Crystal & Space group & Case & Theory & Remark & Result \\
\hline
Cr$_2$MnAg$_2$S$_6$ & P$\bar{1}$, #2 & - & ML-r2SCAN+rVV10 & without LO-TO splitting & highest phonon wavenumber at q = 0 (without LO–TO splitting) 378 cm^-1 \\
NbCo$_2$Ga/F-terminated diamond(001) & - & - & ML-r2SCAN with HSE06 band edges & this method failed a lab check & φ$_{Bn}$ 1.06 eV \\
melt-quenched amorphous Ti$_{0.43}$Ta$_{0.37}$Ge$_{0.2}$O$_{2.185}$ & - & - & ML-r2SCAN+rVV10 & a learned potential made the glass & ΔE$_{form}$ -2.87 eV/atom \\
Zn$_2$Nb$_2$Sr$_5$Se$_2$O$_{18}$ & I$\bar{4}$, #82 & - & ML-r2SCANh & without LO-TO splitting & highest phonon wavenumber at q = 0 (without LO–TO splitting) 837 cm^-1 \\
CaBa$_2$As$_4$(010) surface & Fdd2, #43 & from the bulk band edges & ML-hybrid DFT (HSE06) & - & ionisation energy 3.54 eV \\
RhGe/Si(001), with segregated P & - & - & ML-r2SCAN with HSE06 band edges & this method failed a lab check & φ$_{Bn}$ 0.47 eV \\
melt-quenched amorphous La$_{0.6}$Bi$_{0.4}$O$_{1.5}$ & - & - & ML-DFT (r2SCAN) & a learned potential made the glass & static dielectric constant 23.1 \\
Nb7Co6Pt2Au4Hg2Sn7 & Amm2 & - & ML-DFT (r2SCAN) & - & formation energy from the elements -0.21 eV/atom \\
Sr9As4S15 & R3m & - & ML-r2SCAN+rVV10 & - & elastic shear modulus 20.8 GPa \\
Y$_3$Sr$_4$Sc$_3$ & I4, #79 & - & ML-DFT (r2SCAN) & - & predicted energy gap 0.00 eV \\
HfKCs$_2$OF$_5$ & I4mm, #107 & F_Hf + Hf_F antisite pair, charge: 0 & ML-DFT (r2SCAN) & - & formation energy of a pair of neighbouring anti-site defects 7.02 eV \\
InMg$_2$AgTe$_4$ & P$\bar{4}$2m, #111 & at 300 kelvin & ML-r2SCAN+rVV10 & - & lattice thermal conductivity κ$_l$ in the absence of isotopic disorder 2.37 W/m-K \\
W$_2$CaSrO$_8$(101) surface & I$\bar{4}$, #82 & - & ML-r2SCAN+rVV10 & - & ionisation energy 6.27 eV \\
1L-phosphorene in contact with CuZn(110) & - & - & ML-r2SCAN+rVV10 with HSE06 band edges & this method failed a lab check & φ$_{Bn}$ 0.46 eV \\
ZnGaON & Pca21 & - & ML-DFT (r2SCAN) & - & ion-clamped dielectric constant 4.82 \\
osmium(IV) sulfide & Pnnm, #58 & V$_{Os}$, growth conditions giving the lowest defect formation energy & ML-r2SCAN with HSE06 band edges & further charges may be stable & ΔH$_f$ (E$_F$ = E$_{VBM}$ + E$_g$/2) 1.43 eV \\